This document contains no calculations or measurements, only machine-learned estimates of what each named method would give. Some random noise has been added.

Within the ML-estimated DFT-r2SCAN approximation, the interfacial segregation energy (energy at the preferred interface site, taking the semiconductor interior as zero) for a single zinc interstitial at the junction of MoSi2 (MoSi2 type) and Ge(111) (remark: an idealized interface) takes the value about -2.1 eV.
The ML-estimated DFT-HSE06 result for the pair binding energy for neutral defects (energy released on pairing) of a manganese–manganese defect pair (Mn$_{i}$–Mn$_{i}$) in zinc-blende Si$_{0.5}$Ge$_{0.5}$ (ordered alloy structure) is about 1.80 eV.
With ML-estimated DFT-r2SCAN, the relaxed work of separation (impurity left on the energetically preferred surface) for Al3Sc(111) on Ta2C(0001) with sulfur at 0.25 monolayer coverage where the two meet (remark: not checked against measurements) is about 1.43 J/m².
Checked the ML-estimated r²SCAN+rVV10 relaxed separation energy per unit area for NiGe(210) covered first with 1.0e15 chlorine atoms per square centimetre and then with TiN(001) (remark: this method has passed no lab check, and failed one on pairs that react) and got about 0.8 J/m².
Result for Mo2B on Ge(111) with a single molybdenum interstitial at the interface (remark: an idealized interface), ML-estimated DFT-r2SCAN level, best-site segregation energy (interface minus semiconductor interior): about -2.95 eV.
For the hafnium interstitial placed at the Nb (bcc)-on-SiGe(001) interface (remark: an idealized interface), ML-estimated DFT-r2SCAN gives the segregation energy per dopant atom as about -3.5 eV.
Note that the ML-estimated DFT-HSE06 pair binding energy (positive = bound) for neutral defects for a vacancy of O next to Ag on Ge's site in rutile GeO2 (P42/mnm) is 4.0 eV.
For the segregation energy (minimum dopant energy over interface sites minus its energy within the semiconductor) for a single tellurium atom replacing Si at the junction of a-Al0.6Hf0.4O1.7 and SiGe(001) (remark: an idealized interface; a learned potential made the glass), the ML-estimated DFT-r2SCAN value is -0.5 eV.
In this work, the dopant segregation energy (positive if the dopant prefers the semiconductor interior to every interface site) for an extra titanium atom between lattice sites placed at the Pt3Pb (relaxed from COD 1523554)-on-Si(001) interface (remark: an idealized interface) at the ML-estimated DFT-r2SCAN level is about -1.81 eV.
When the Agᵢ–W_Zn complex in zinc-blende ZnS is treated with ML-estimated DFT-HSE06, the binding energy (neutral pair from neutral constituents, isolated defects minus complex) is 0.80 eV.
For Fe(110) bonded to Pt-terminated PtCoO2(0001) with nitrogen at a coverage of 1/3 ML in between (remark: not checked against measurements), we find the ML-estimated DFT-r2SCAN separation energy per unit area (after relaxation, impurity kept on the side that minimizes the energy) to be 4.2 J/m².
As for TiNi2Ga (relaxed from COD 1522461) on Si(111) with an extra manganese atom between lattice sites at the interface (remark: an idealized interface), the energy of segregation (dopant at the optimal interface site minus dopant in the semiconductor) with ML-estimated DFT-r2SCAN comes out at -1.1 eV.
What does ML-estimated DFT-r2SCAN give for the segregation energy (minimum dopant energy over interface sites minus its energy within the semiconductor) of substitutional tin on the Si site in the interfacial region of a-Sn0.6Zn0.4O1.6/Si(001) (remark: an idealized interface; a learned potential made the glass)? -0.1 eV.
Density functional theory with ML-estimated DFT-HSE06 puts the binding energy (neutral pair relative to its separate neutral parts, positive if bound) for WS2 monolayer with an extra niobium atom on the monolayer sitting right next to one iron atom in place of a host W atom at 3.4 eV.
ML-estimated DFT-HSE06 predicts the pair binding energy (energy released on pairing) for neutral pair from neutral constituents for the Y(Ge)–Ni(Si) pair in zinc-blende SiGe (ordered mixed crystal) to be about 2.0 eV.
The binding energy E<sub>b</sub> (positive if bound) for neutral defects obtained with ML-estimated DFT-HSE06 for the complex formed by a substitutional aluminum impurity and a substitutional selenium impurity (Al<sub>Ge</sub>–Se<sub>Ge</sub>) in Ge is 1.55 eV.
At the ML-estimated r²SCAN+rVV10 level, the film-substrate work of separation (including relaxation, with the impurity remaining on the surface where it is more stable) for the Sb(0001)/CoSi2(110) interface after the addition of fluorine at a dose of 2.5e14 cm^-2 (remark: this method has passed no lab check, and failed one on pairs that react) is about 1.07 J/m².
